Predictions of a model fitted to DFT for possibly hypothetical materials (not calculations):

When Ni2PdSi (space group P2) is calculated with ML-r2SCAN meta-GGA, the resistivity ρ at 300 K is 25.3 micro-ohm cm.
We ran ML-r2SCAN meta-GGA on GeNi2 (space group I4/mmm, No. 139) and found that its resistivity ρ at 300 K is 10.0 micro-ohm cm.
We ran ML-PBEsol with spin–orbit coupling on the zirconium nickel sulfide Zr3Ni6S8 (space group I4/mcm, No. 140) and found that its resistivity ρ at 300 K is 115 micro-ohm cm.
We ran ML-r2SCAN meta-GGA on the barium lanthanum nickel silicide BaLaNi4Si2 (space group P-6m2, No. 187) and found that its resistivity ρ at 300 K is 18.0 micro-ohm cm.
We ran ML-DFT (PBEsol) on ZrWMoO7 (space group P1) and found that its resistivity ρ at 300 K is 50 micro-ohm cm.
When Sr2Ca2Mg5Zn3SnGe7 (space group I4/mmm, No. 139) is calculated with ML-DFT (PBEsol), the resistivity ρ at 300 K is 59 micro-ohm cm.
When the vanadium beryllium boride V3BeB5 (space group I4mm, No. 107) is calculated with ML-r2SCAN meta-GGA, the resistivity ρ at 300 K is 13.3 micro-ohm cm.
When intermetallic NiZn3 (space group Pm-3m, No. 221) is calculated with ML-r2SCAN meta-GGA, the resistivity ρ at 300 K is 6.8 micro-ohm cm.
When intermetallic HfSn3 (space group P63/mmc, No. 194) is calculated with ML-r2SCAN meta-GGA, the resistivity ρ at 300 K is 26.8 micro-ohm cm.
We ran ML-PBEsol with spin–orbit coupling on Y12Cu6Sb7Ir7 (space group R3m, No. 160) and found that its resistivity ρ at 300 K is 110 micro-ohm cm.
When La48Th2AsC4 (space group P1, No. 1) is calculated with ML-DFT (PBEsol), the resistivity ρ at 300 K is 267 micro-ohm cm.
We ran ML-r2SCAN meta-GGA on the lutetium tantalum boride LuTaB4 (space group P6/mmm, No. 191) and found that its resistivity ρ at 300 K is 7.3 micro-ohm cm.